Neural-network predictions for materials that may not exist (not first-principles results):

BaGaO3ScSnSr in P4/nmm, (101) surface plane by ML-r2SCAN => surface energy σ 0.72 J/m^2
AlAs in F-43m, neutral Al vacancy defect, in the aluminum-rich limit by ML-r2SCAN+rVV10 => ΔEf 4.71 eV